Neural-network predictions for known or invented materials (not first-principles results):

ML-DFT-r2SCAN gives La₃IrCu₅ (P6̄m2) a formation enthalpy of -0.3 eV/atom.
ML-r²SCAN+rVV10 predicts that KSn₂Br₅ (I4/mcm) has an average electron effective mass of 0.5 mₑ.
ML-r²SCAN+U+rVV10 predicts that KLiMnCl4 (P21/m) has an effective hole mass of 3 mₑ.
ML-r²SCAN+rVV10 predicts that Rh₂PdTe₆ (C2/m) has a shear elastic modulus of 29 GPa.
ML-r²SCAN with hybrid band edges gives Zr₀.₉Si₀.₁O₂/SiGe₃ (remark: a learned potential made the glass; this method failed a lab check) a ΔEc (insulator relative to the semiconductor) of 1.9 eV.
ML-DFT-r2SCAN predicts that the O-terminated diamond(001)/LaZn interface has an interfacial energy of -5.9 J/m².
ML-DFT-r2SCAN predicts that Na2LiCa3Br9 (C2) has a r2SCAN electronic dielectric constant of 2.9.
ML-DFT-r2SCAN predicts that W4Mo5Cr (P4/mmm) (remark: without LO-TO splitting) has a highest optical phonon frequency at Γ of 288 cm^-1.